These calculated values have been blurred a little, so none is exact

Si-I, B_Si-Oᵢ by approximate HSE → association energy for neutral defects (energy released on pairing) 0.41 eV
hexagonal La₂O₃, Si_La-Hᵢ by approximate HSE → association energy for (Si_La–Hᵢ) (q = -2) from Si_La (q = -1) + Hᵢ (q = -1) (energy released on pairing) 0.21 eV
tetragonal TiSrO₃ [I4/mcm], Mg_Ti-Nb_Ti by approximate HSE (remark: sensitive to the host's soft mode; the perfect host can distort, which the reference lacks; the host may rearrange around Mg_Ti(0)) → association energy for neutral defects (energy released on pairing) 2.32 eV
wurtzite GaN [P6₃mc], Cd_Ga-V_N by approximate HSE → association energy for neutral defects (energy released on pairing) 4.29 eV
monoclinic HfO2 [P21/c], Ba on Hf's site next to In on Hf's site by approximate HSE (remark: the host may rearrange around Ba_Hf–In_Hf(-1); the host may rearrange around Ba_Hf(0)) → association energy for (Ba_Hf–In_Hf) (q = -1) from Ba_Hf (q = 0) + In_Hf (q = -1) (energy released on pairing) 1.2 eV
ordered Hf₀.₅Zr₀.₅O₂ [Pc], Al_Zr-Y_Zr, an ordered alloy by approximate HSE (remark: the host may rearrange around Al_Zr–Y_Zr(+1); the host may rearrange around Al_Zr(+1)) → association energy for (Al_Zr–Y_Zr) (q = +1) from Al_Zr (q = +1) + Y_Zr (q = 0) (energy released on pairing) 1.09 eV
h-BN [P6₃/mmc], N_B-N_B by approximate HSE (remark: the host may rearrange around N_B–N_B(-1); the host may rearrange around N_B(-1)) → association energy for (N_B–N_B) (q = -1) from N_B (q = -1) + N_B (q = 0) (energy released on pairing) 0.65 eV
C [Fd-3m], N_C-Si_C by approximate HSE → association energy for neutral defects (energy released on pairing) 0.72 eV
HfSiO4 [I41/amd], La on Hf's site next to N on O's site by approximate HSE (remark: La_Hf–N_O(+4) may not be converged; the host may rearrange around La_Hf–N_O(+4); N_O(+5) may not be converged; the host may rearrange around N_O(+5)) → association energy for (La_Hf–N_O) (q = +4) from La_Hf (q = -1) + N_O (q = +5) (energy released on pairing) 1.89 eV
rhombohedral AlLaO₃ [R-3c], F_O-N_O by approximate HSE (remark: the host may rearrange around F_O–N_O(+2)) → association energy for (F_O–N_O) (q = +2) from F_O (q = +1) + N_O (q = +1) (energy released on pairing) 0.35 eV
α-Al₂O₃ [R-3c], Si_Al-Oᵢ by approximate HSE → association energy for (Si_Al–Oᵢ) (q = -3) from Si_Al (q = -1) + Oᵢ (q = -2) (energy released on pairing) 0.11 eV
monoclinic ZrO₂ [P2₁/c], N_O-Ti_Zr by approximate HSE → association energy for (N_O–Ti_Zr) (q = +4) from N_O (q = +4) + Ti_Zr (q = 0) (energy released on pairing) 0.58 eV
4H-SiC [P6₃mc], Al_Si-V_Si by approximate HSE (remark: Al_Si–v_Si(0) can rearrange into a lower defect; Al_Si–v_Si can rearrange into a lower defect; v_Si can rearrange into a lower defect) → association energy for neutral defects (energy released on pairing) 0.49 eV
3C-GaP, O_P-S_P by approximate HSE (remark: the host may rearrange around O_P–S_P(0)) → association energy for neutral defects (energy released on pairing) 1.75 eV
low quartz (SiO₂), C_O-Zr_Si by approximate HSE (remark: C_O–Zr_Si(-1) has rearranged away from the named sites) → association energy for (C_O–Zr_Si) (q = -1) from C_O (q = -1) + Zr_Si (q = 0) (energy released on pairing) 0.76 eV
alpha-Ge, B_Ge-Fᵢ by approximate HSE → association energy for (B_Ge–Fᵢ) (q = -2) from B_Ge (q = -1) + Fᵢ (q = -1) (energy released on pairing) -0.28 eV
ZnGaInO₄ [P2/m], V_In-V_O, an ordered alloy by approximate HSE (remark: the host may rearrange around v_In(0)) → association energy for neutral defects (energy released on pairing) 4.77 eV
wurtzite AlN [P63mc], Ga on Al's site next to S on N's site by approximate HSE → association energy for (Ga_Al–S_N) (q = 0) from Ga_Al (q = 0) + S_N (q = 0) (energy released on pairing) 0.18 eV
Si₂N₂O [Cmc2₁], Al_Si-F_O by approximate HSE → association energy for (Al_Si–F_O) (q = 0) from Al_Si (q = -1) + F_O (q = +1) (energy released on pairing) 1.98 eV
cubic In₂O₃, Ti_In-V_In by approximate HSE → association energy for (Ti_In–V_In) (q = -2) from Ti_In (q = +1) + V_In (q = -3) (energy released on pairing) 2.15 eV
zircon-type ZrSiO₄, P_Si-V_Zr by approximate HSE (remark: P_Si–v_Zr can rearrange into a lower defect; the host may rearrange around v_Zr(0)) → association energy for neutral defects (energy released on pairing) 5.45 eV
2H-MoS₂, F_S-F_S by approximate HSE → association energy for (F_S–F_S) (q = -1) from F_S (q = -1) + F_S (q = 0) (energy released on pairing) 0.35 eV
fluorite CaF₂, La_Ca-O_F by approximate HSE → association energy for (La_Ca–O_F) (q = +1) from La_Ca (q = +1) + O_F (q = 0) (energy released on pairing) 0.13 eV
rutile TiO2 [P42/mnm], Ga on Ti's site next to interstitial H by approximate HSE (remark: sensitive to the host's soft mode) → association energy for (Ga_Ti–Hᵢ) (q = -1) from Ga_Ti (q = -1) + Hᵢ (q = 0) (energy released on pairing) -0.02 eV